Machine-learning estimates, not calculations

surrogate r²SCAN+rVV10 predicts that the FeCo(110) [Pm-3m]/lanthanum gallate (001) [Pnma] interface (remark: this method failed a lab check: work of separation) has a separation work of 1.59 J/m².
surrogate r²SCAN+rVV10 predicts that P4/mbm Hf3Ge2(100) on P6/mmm TiB2(0001) has a separation work of 4.78 J/m².